Q: What does ML-PBEsol give for the (110) surface plane of strontium iron molybdate (Sr2FeMoO6) (Fm-3m)?
A: The γ$_{surf}$ is 1.09 J/m².

Q: What does ML-r2SCAN give for the (10-11) surface of Ba3LaAl8 (R3m)?
A: The γ$_{surf}$ is 0.70 J/m².

Q: What does ML-r2SCAN give for the ZnGaON(1-13) surface (P1, triclinic)?
A: The γ$_{surf}$ is 1.53 J/m².

Q: What does ML-r2SCAN give for the (021) face of magnesium superoxide (Mg(O$_{2}$)$_{2}$) (C2/c, monoclinic)?
A: The γ$_{surf}$ is 0.29 J/m².